{"compound": "SrNi2AsPO8", "space_group": "P1", "system": "(11-1) slab", "method": "ML-r2SCAN+U", "predicted forbidden gap width at the crystal surface [eV]": 2.7}
{"compound": "CoFe4B2O10", "space_group": "P21/c", "system": "(001) slab", "method": "ML-r2SCAN+U", "predicted forbidden gap width at the crystal surface [eV]": 1.5}
{"compound": "HfO2", "space_group": "Pbca", "system": "(121) slab", "method": "ML-DFT-r2SCAN", "predicted forbidden gap width at the crystal surface [eV]": 4.3}
{"compound": "CuTi2O2(PaO4)2", "space_group": "P21/c", "system": "(10-1) slab", "method": "ML-DFT-r2SCAN", "predicted forbidden gap width at the crystal surface [eV]": 1.0}